Estimates for ideal, clean interfaces

formula  functional  remark  work of separation [J m-2]
Fd-3m LiZn(100) on P4/nmm PrOI(001)  ML-estimated r2SCAN+rVV10  this method failed a lab check: work of separation  0.29
P4/mmm NbIr(101) on Fdd2 PtF4(100)  ML-estimated r2SCAN+rVV10  this method failed a lab check: work of separation  4.18